Rough figures, taken from calculations and perturbed at random

A substitutional Li impurity at the Be site adjacent to a Be vacancy in bromellite (beryllium oxide) was studied in approximate HSE (remark: Li_Be–v_Be(+1) can rearrange into a lower defect; Li_Be–v_Be can rearrange into a lower defect), where its binding energy (positive if they attract) (Li_Be(0) + v_Be(+1) → Li_Be–v_Be(+1)) equals 0.18 eV. Within approximate HSE, a substitutional As impurity at the Si site adjacent to an O interstitial in zinc blende Si0.5Ge0.5 in F-43m (ordered alloy structure) (remark: As_Si–O_i(+1) can rearrange into a lower defect) is found to have a binding energy (positive if they attract) (between neutral defects) of -0.08 eV. A substitutional Cd impurity at the Ga site adjacent to a substitutional In impurity at the Ga site in gallium nitride (GaN) was studied in approximate HSE, where its binding energy (positive if they attract) (Cd_Ga(0) + In_Ga(0) → Cd_Ga–In_Ga(0)) equals -0.13 eV. A substitutional N impurity at the C site adjacent to a C vacancy in 4H-silicon carbide in P6_3mc was studied in approximate HSE, where its binding energy (positive if they attract) (N_C(+1) + v_C(+1) → N_C–v_C(+2)) equals -0.69 eV. A substitutional Sc impurity at the Al site adjacent to a native N interstitial in aluminum nitride (AlN) was studied in approximate HSE, where its binding energy (positive if they attract) (Fermi level at mid-gap) equals 0.92 eV. P on Si's site next to S on Si's site in diamond cubic Si in Fd-3m was studied in approximate HSE, where its binding energy (positive if they attract) (P_Si(+1) + S_Si(0) + e⁻ → P_Si–S_Si(0)) equals 1.61 eV. A substitutional Mg impurity at the Al site adjacent to a substitutional Sr impurity at the La site in rhombohedral lanthanum aluminate in R-3c was studied in approximate HSE, where its binding energy (positive if they attract) (Fermi level at mid-gap) equals -0.39 eV. Within approximate HSE, Sb on Sn's site next to Zn on Sn's site in rutile SnO2 in P42/mnm is found to have a binding energy (positive if they attract) (Sb_Sn(+1) + Zn_Sn(0) → Sb_Sn–Zn_Sn(+1)) of 0.35 eV. A substitutional Zn impurity at the In site adjacent to a substitutional Zn impurity at the In site in indium phosphide (InP) was studied in approximate HSE (remark: the host may rearrange around Zn_In–Zn_In(0)), where its binding energy (positive if they attract) (between neutral defects) equals 0.38 eV. N on a lattice site adjacent to a F interstitial in germanium (Ge) was studied in approximate HSE, where its binding energy (positive if they attract) (between neutral defects) equals 1.54 eV. Within approximate HSE, a substitutional As impurity at the Ge site adjacent to a substitutional Sb impurity at the Ge site in rutile germanium dioxide in P4_2/mnm is found to have a binding energy (positive if they attract) (between neutral defects) of 0.88 eV. C on O's site next to Ti on Al's site in α-Al2O3 in R-3c was studied in approximate HSE (remark: C_O–Ti_Al(+7) may not be converged; the host may rearrange around C_O–Ti_Al(+7); C_O(+6) may not be converged), where its binding energy (positive if they attract) (Fermi level at the valence band's top) equals -2.81 eV. Sc on Hf's site next to Si on Hf's site in monoclinic HfO2 in P21/c was studied in approximate HSE (remark: the host may rearrange around Sc_Hf–Si_Hf(+1)), where its binding energy (positive if they attract) (Sc_Hf(0) + Si_Hf(+1) → Sc_Hf–Si_Hf(+1)) equals 0.6 eV. Within approximate HSE, Na on Mg's site next to Ti on Mg's site in MgO in Fm-3m is found to have a binding energy (positive if they attract) (Na_Mg(-1) + Ti_Mg(+1) → Na_Mg–Ti_Mg(0)) of 0.71 eV. Within approximate HSE, a substitutional Si impurity at the Ga site adjacent to a P vacancy in gallium phosphide (GaP) (remark: Si_Ga–v_P can rearrange into a lower defect; v_P can rearrange into a lower defect) is found to have a binding energy (positive if they attract) (Si_Ga(+1) + v_P(+1) → Si_Ga–v_P(+2)) of -0.1 eV. A substitutional Si impurity at the As site adjacent to a substitutional Sn impurity at the Ga site in gallium arsenide (GaAs) was studied in approximate HSE, where its binding energy (positive if they attract) (Si_As(-1) + Sn_Ga(+1) → Si_As–Sn_Ga(0)) equals 0.47 eV.